Machine-learning estimates, not calculations

| compound | functional | remark | result |
|---|---|---|---|
| HfSe<sub>2</sub>(0001) on a MgSe(100) substrate | ML-r2SCAN+rVV10 | - | interface separation energy 0.3 J/m2 |
| Sr<sub>4</sub>P<sub>2</sub>O(001) on a PdS<sub>2</sub>(001) substrate | ML-r2SCAN+rVV10 | - | interface separation energy 0.7 J/m2 |
| Ni<sub>3</sub>Sn<sub>4</sub>(001) on a cubic CdS(110) substrate | ML-r2SCAN+rVV10 | this method failed a lab check: work of separation | interface separation energy 0.9 J/m2 |
| Pnnm RuP2(010) on C2/c Nb2O5(100) | ML-r2SCAN+rVV10 | - | interface separation energy 1.3 J/m2 |
| YSi(111) on a 1T'-MoTe<sub>2</sub>(001) substrate | ML-r2SCAN+rVV10 | - | interface separation energy 0.9 J/m2 |
| P213 RhSi(100) on Pnnm OsSb2(101) | ML-r2SCAN+rVV10 | this method failed a lab check: work of separation | interface separation energy 2.4 J/m2 |
| PtGe<sub>2</sub>(010) on a Ti<sub>3</sub>AlC(110) substrate | ML-r2SCAN+rVV10 | - | interface separation energy 4 J/m2 |
| MnPt(101) on a Co<sub>2</sub>MnSn(111) substrate | ML-r2SCAN+rVV10 | - | interface separation energy 3.7 J/m2 |
| Mo<sub>2</sub>C(010) on a GaGeTe(0001) substrate | ML-r2SCAN+rVV10 | this method failed a lab check: work of separation | interface separation energy 1.5 J/m2 |
| YPt<sub>2</sub>(110) on an Yb(110) substrate | ML-r2SCAN+rVV10 | - | interface separation energy 2.9 J/m2 |
| Zr<sub>5</sub>Al<sub>3</sub>C(10-10) on a perovskite CaSnO<sub>3</sub>(100) substrate | ML-r2SCAN+rVV10 | this method failed a lab check: work of separation | interface separation energy 3.7 J/m2 |
| Ca(111) on a CaMg<sub>2</sub>Bi<sub>2</sub>(0001) substrate | ML-r2SCAN+rVV10 | this method failed a lab check: work of separation | interface separation energy 0.9 J/m2 |
| Ti<sub>3</sub>Al(0001) on a RbLuO<sub>2</sub>(0001) substrate | ML-r2SCAN+rVV10 | this method failed a lab check: work of separation | interface separation energy 0.5 J/m2 |
| Nb<sub>3</sub>Se<sub>4</sub>(11-20) on a trigonal La<sub>2</sub>O<sub>3</sub>(0001) substrate | ML-r2SCAN+rVV10 | this method failed a lab check: work of separation | interface separation energy 0.7 J/m2 |
| Fm-3m Au(110) on P42/mnm RuO2(110) | ML-r2SCAN+rVV10 | - | interface separation energy 1.3 J/m2 |
| WC(10-10) on a rhombohedral CuAlO<sub>2</sub>(11-20) substrate | ML-r2SCAN+rVV10 | this method failed a lab check: work of separation | interface separation energy 1.4 J/m2 |
| Al(111) coating on Mo-terminated MoB<sub>2</sub>(0001) | ML-r2SCAN+rVV10 | this method has passed no lab check, and failed one on pairs that react | work of interfacial separation per unit area 4.1 J/m2 |
| tetragonal PbTiO<sub>3</sub>(100) on a La<sub>2</sub>O<sub>2</sub>Se(01-11) substrate | ML-r2SCAN+rVV10 | - | interface separation energy 1.5 J/m2 |
| TaNi<sub>2</sub>(001) on a Ta(100) substrate | ML-r2SCAN+rVV10 | - | interface separation energy 4.7 J/m2 |
| RhTe(10-10) on a Sr<sub>2</sub>In<sub>2</sub>O<sub>5</sub>(100) substrate | ML-r2SCAN+rVV10 | this method failed a lab check: work of separation | interface separation energy 1.9 J/m2 |
| Cu(100) on a Sc<sub>2</sub>S<sub>3</sub>(001) substrate | ML-r2SCAN+rVV10 | this method failed a lab check: work of separation | interface separation energy 1.3 J/m2 |
| CuAl<sub>2</sub>(110) on a ZnO<sub>2</sub>H<sub>2</sub>(010) substrate | ML-r2SCAN+rVV10 | this method failed a lab check: work of separation | interface separation energy 1.7 J/m2 |
| Im-3m Cr(111) on Im-3m Cs(111) | ML-r2SCAN+rVV10 | - | interface separation energy 0.6 J/m2 |
| Pm-3m K3OI(110) on Fm-3m K2O(110) | ML-r2SCAN+rVV10 | - | interface separation energy 0.4 J/m2 |
| MgBr<sub>2</sub>(0001) on a LuTaO<sub>4</sub>(010) substrate | ML-r2SCAN+rVV10 | - | interface separation energy 0.3 J/m2 |
| CuAl(001) on a NdMg<sub>2</sub>(100) substrate | ML-r2SCAN+rVV10 | - | interface separation energy 2.7 J/m2 |
| CoGa<sub>3</sub>(100) on a KMgF<sub>3</sub>(100) substrate | ML-r2SCAN+rVV10 | this method failed a lab check: work of separation | interface separation energy 0.6 J/m2 |
| Pnma GeS(100) on F-43m BN(100) | ML-r2SCAN+rVV10 | - | interface separation energy 2.3 J/m2 |
| Os(0001) on a Nb<sub>2</sub>Se(100) substrate | ML-r2SCAN+rVV10 | - | interface separation energy 3.3 J/m2 |
| Fm-3m NaF(100) on I4/mmm Ca4Bi2O(001) | ML-r2SCAN+rVV10 | - | interface separation energy 0.6 J/m2 |
| CoPt(100) on a Cu<sub>3</sub>Au(110) substrate | ML-r2SCAN+rVV10 | - | interface separation energy 4.3 J/m2 |
| Pm-3m NiAl(110) on I4/mmm Y2BiO2(001) | ML-r2SCAN+rVV10 | - | interface separation energy 2.7 J/m2 |